Predictions of a model fitted to DFT for known or invented materials

amorphous Si56B30W14 oxide by ML-r2SCAN with HSE06's shift (remark: a learned potential made the glass; this method failed a lab check) -> predicted Tauc gap 5.0 eV